Calculated results with some random noise added

| Formula | Space group | Case | Theory | Remark | Result |
|---|---|---|---|---|---|
| MgO | - | Li_Mg–v_Mg pair | approximate HSE06 | - | binding energy (positive if they attract) (Li_Mg(0) + v_Mg(0) → Li_Mg–v_Mg(0)) 1.38 eV |
| CuAu-I ordered InGaAs₂ | - | Si_In–Zn_Ga pair, modeled as an ordered alloy | approximate HSE06 | - | binding energy (positive if they attract) (Fermi level at mid-gap) 0.55 eV |
| GeO2 | P42/mnm | Ag migration by the interstitial mechanism, rutile, charge +1 | approximate r2SCAN | - | migration barrier (along [0 0 1]) 0.06 eV |
| monoclinic HfO₂ | P2₁/c, monoclinic | F_O–S_O pair | approximate HSE06 | a level of F_O–S_O may be missing | binding energy (positive if they attract) (F_O(0) + S_O(-1) → F_O–S_O(-1)) 0.18 eV |
| rhombohedral perovskite LaAlO₃ | - | Ca_La–v_Al pair | approximate HSE06 | the host may rearrange around Ca_La–v_Al(0) | binding energy (positive if they attract) (between neutral defects) 2.34 eV |
| alpha-Al₂O₃ | R3̄c, rhombohedral | v_O–v_O pair | approximate HSE06 | - | binding energy (positive if they attract) (v_O(+1) + v_O(+1) → v_O–v_O(+2)) 0.44 eV |
| monoclinic ZrO2 | P21/c | N on O's site next to Ti on Zr's site | approximate HSE06 | - | binding energy (positive if they attract) (N_O(-1) + Ti_Zr(0) → N_O–Ti_Zr(-1)) 0.22 eV |
| garnet Y₃Al₅O₁₂ | Ia3̄d, cubic | Tiᵢ diffusion, q = +4 | approximate r2SCAN | In r2SCAN a form with the displaced host atom further from the guest, or the host further rearranged, lies up to 0.2 eV below the lowest compact form | migration barrier (in all three dimensions) 1.61 eV |
| CdTe | - | Brᵢ diffusion, q = -1 | approximate HSE06 | - | migration barrier (in all three dimensions) 1.37 eV |
| Si | - | vacancy-assisted diffusion of substitutional carbon on silicon sites, q = 0, unpaired electrons: 2 | approximate r2SCAN | If the spin changes on the way, to 0 unpaired electrons, the barrier in r2SCAN could be as low as 2.46 eV; If the spin changes on the way, to 0 unpaired electrons, the barrier in HSE06 could be as low as 2.37 eV | migration barrier (in all three dimensions) 2.87 eV |
| bixbyite Y₂O₃ | - | Ca_Y–Zr_Y pair | approximate HSE06 | - | transition level above valence band (-1/-2) 5.78 eV |
| 4H-SiC | - | Al_Si–Mg_Si pair | approximate HSE06 | - | binding energy (positive if they attract) (Al_Si(-1) + Mg_Si(0) → Al_Si–Mg_Si(-1)) 0.26 eV |
| HfZrO₄ | Pc, monoclinic | La_Zr–Sc_Hf pair, modeled as an ordered alloy | approximate HSE06 | - | binding energy (positive if they attract) (Fermi level at the conduction band's bottom) -0.62 eV |
| bulk 2H-WSe₂ | P6₃/mmc, hexagonal | Brᵢ diffusion, q = +1 | approximate r2SCAN | - | migration barrier (within the (0 0 1) plane) 0.33 eV |
| anatase (TiO₂) | - | Y_Ti center | approximate HSE06 | - | transition level above valence band (0/-1) 1.32 eV |
| bixbyite In₂O₃ | Ia3̄, cubic | Ga_In–W_In pair | approximate HSE06 | - | binding energy (positive if they attract) (Ga_In(0) + W_In(+3) → Ga_In–W_In(+3)) 0.35 eV |
| hexagonal BN | - | C_N–v_B pair | approximate HSE06 | C_N–v_B can rearrange into a lower defect | transition level above valence band (-1/-2) 3.39 eV |
| AlN | - | Hf_Al–v_Al pair | approximate HSE06 | - | transition level above valence band (0/-1) 2.45 eV |
| 2H-WS₂ | P6₃/mmc, hexagonal | Mo_W–v_W pair | approximate HSE06 | - | binding energy (positive if they attract) (Mo_W(0) + v_W(0) → Mo_W–v_W(0)) -0.35 eV |
| SrTiO3 | I4/mcm | Ni migration by the interstitial mechanism, tetragonal, charge +2 | approximate r2SCAN | At the highest saddle the closed shell isn't the lowest electronic state; If the spin changes on the way, to 2 unpaired electrons, the barrier in r2SCAN could be as low as 1.77 eV; If the spin changes on the way, to 2 unpaired electrons, the barrier in HSE06 could be as low as 1.78 eV | migration barrier (in all three dimensions) 2.64 eV |
| ZnO | - | Al_Zn–Si_Zn pair | approximate HSE06 | - | binding energy (positive if they attract) (Fermi level at mid-gap) -0.94 eV |
| α-quartz SiO₂ | - | C_O–Naᵢ pair | approximate HSE06 | - | transition level below conduction band (0/-1) 3.57 eV |
| beta-Ga₂O₃ | - | Ca_Ga–Ti_Ga pair | approximate HSE06 | - | binding energy (positive if they attract) (between neutral defects) 3.26 eV |